Machine-learning estimates for possibly hypothetical materials (not calculations).

Compound	Space group	System	Theory	Surface energy [J/m2]
GeAs4Te7	P-3m1, trigonal	(10-14) slab	ML-r2SCAN+D4	0.29
Cu12CdAl2GeS16	I-42m, tetragonal	(211) slab	ML-DFT-r2SCAN	0.59